Predictions of a model fitted to DFT for possibly hypothetical materials (not calculations).

With ML-r2SCAN+rVV10, we obtain for AsLa<sub>8</sub>Sb<sub>3</sub>Se<sub>4</sub> (#166) an interband ε<sub>2</sub> at 1.25 eV of 0.74. With ML-r2SCAN, we obtain for AlCaLaU (#216) an interband ε<sub>2</sub> at 1.25 eV of 36.6. Calculations on Hf2Ir9Ru9W6 (Pm) with ML-r2SCAN yield an interband ε<sub>2</sub> at 1.25 eV of 34.6. With ML-r2SCAN, we obtain for La<sub>14</sub>Mn<sub>2</sub>Si<sub>13</sub> (#148) an interband ε<sub>2</sub> at 1.25 eV of 21.5. Calculations on Be<sub>2</sub>Rh<sub>5</sub>Y<sub>3</sub> (#10) with ML-r2SCAN yield an interband ε<sub>2</sub> at 1.25 eV of 28.7. With ML-r2SCAN, we obtain for Be<sub>9</sub>FeV<sub>2</sub> (#123) an interband ε<sub>2</sub> at 1.25 eV of 30.3. With ML-r2SCAN, we obtain for AgAlSn (#129) an interband ε<sub>2</sub> at 1.25 eV of 42.4. With ML-r2SCAN+rVV10, we obtain for SSc<sub>2</sub>Se (#166) an interband ε<sub>2</sub> at 1.25 eV of 13.2. Calculations on Ga<sub>3</sub>La<sub>2</sub>Zn<sub>6</sub> (#189) with ML-r2SCAN yield an interband ε<sub>2</sub> at 1.25 eV of 27.8. With ML-r2SCAN, we obtain for Y3Sc2Al3Zn24 (Cm) an interband ε<sub>2</sub> at 1.25 eV of 35.7. With ML-r2SCAN, we obtain for Sc4RuTa3 (P4/mmm) an interband ε<sub>2</sub> at 1.25 eV of 31.2. With ML-r2SCAN, we obtain for PdLaMg4Ir2 (Amm2) an interband ε<sub>2</sub> at 1.25 eV of 26.9.